# Neural-network predictions for materials that may not exist (not simulated directly)

ML-r²SCAN run on Ti8Al2V4B3Sb3 [#121] finished: resistivity ρ at 300 K = 113 micro-ohm cm
ML-r²SCAN run on MgPd4PtSb [#5] finished: resistivity ρ at 300 K = 11 micro-ohm cm
ML-r²SCAN run on SmCuAl [Pnna] finished: resistivity ρ at 300 K = 73 micro-ohm cm
ML-r²SCAN run on CaPdAl [#57] finished: resistivity ρ at 300 K = 20 micro-ohm cm
ML-GGA-PBEsol run on Gd2CBr [#166] finished: resistivity ρ at 300 K = 44 micro-ohm cm
ML-r²SCAN run on Ca2PtGe [#38] finished: resistivity ρ at 300 K = 45 micro-ohm cm
ML-GGA-PBEsol run on Hf21Fe8N3O [#139] finished: resistivity ρ at 300 K = 138 micro-ohm cm
ML-r²SCAN run on CaNi2In3 [#63] finished: resistivity ρ at 300 K = 20 micro-ohm cm
ML-PBEsol + spin-orbit coupling run on Ba2In7Ga [#115] finished: resistivity ρ at 300 K = 33 micro-ohm cm
ML-PBEsol + spin-orbit coupling run on Hf2Ti3N5 [#166] finished: resistivity ρ at 300 K = 24 micro-ohm cm
ML-GGA-PBEsol run on ScInGaN [#11] finished: resistivity ρ at 300 K = 21 micro-ohm cm
ML-GGA-PBEsol run on Zr2Fe3Si [#194] finished: resistivity ρ at 300 K = 42 micro-ohm cm
ML-PBEsol + spin-orbit coupling run on Lu2Ru [#139] finished: resistivity ρ at 300 K = 19 micro-ohm cm
ML-PBEsol + spin-orbit coupling run on WCr2 [#71] finished: resistivity ρ at 300 K = 19 micro-ohm cm
ML-PBEsol + spin-orbit coupling run on ZnCu3Au12 [#221] finished: resistivity ρ at 300 K = 7 micro-ohm cm
ML-r²SCAN run on Li3Mg8Al6Ni27 [#193] finished: resistivity ρ at 300 K = 24 micro-ohm cm
ML-r²SCAN run on W2Mn3Si [#42] finished: resistivity ρ at 300 K = 98 micro-ohm cm
ML-PBEsol + spin-orbit coupling run on Ti2Al2C3 [#166] finished: resistivity ρ at 300 K = 22 micro-ohm cm
ML-r²SCAN run on Ac4Sc2Al10Zn6GaCo [#187] finished: resistivity ρ at 300 K = 44 micro-ohm cm
ML-GGA-PBEsol run on Ca5Zn6Re4Ge7 [#189] finished: resistivity ρ at 300 K = 96 micro-ohm cm
ML-r²SCAN run on LiNb2CdGe2 [#164] finished: resistivity ρ at 300 K = 37 micro-ohm cm
ML-r²SCAN run on YPdIn4 [#157] finished: resistivity ρ at 300 K = 28 micro-ohm cm
ML-GGA-PBEsol run on Nb5Al2C3 [P-3] finished: resistivity ρ at 300 K = 34 micro-ohm cm
ML-r²SCAN run on SrMg2Zn9 [#166] finished: resistivity ρ at 300 K = 17 micro-ohm cm
ML-GGA-PBEsol run on Zr7As4 [P63/m] finished: resistivity ρ at 300 K = 107 micro-ohm cm
ML-r²SCAN run on Nb3BAs [Cmcm] finished: resistivity ρ at 300 K = 41 micro-ohm cm
ML-r²SCAN run on BaRhSb [#14] finished: resistivity ρ at 300 K = 111 micro-ohm cm
ML-GGA-PBEsol run on Co2MnAu [Fm-3m] finished: resistivity ρ at 300 K = 9 micro-ohm cm
ML-r²SCAN run on Ru2Pd3Sb5 [P21/m] finished: resistivity ρ at 300 K = 48 micro-ohm cm
ML-r²SCAN run on Ca3Al2Si2 [#71] finished: resistivity ρ at 300 K = 45 micro-ohm cm
ML-r²SCAN run on Sm2TmSi2 [#127] finished: resistivity ρ at 300 K = 73 micro-ohm cm
ML-GGA-PBEsol run on Sn2NbTe2 [#139] finished: resistivity ρ at 300 K = 43 micro-ohm cm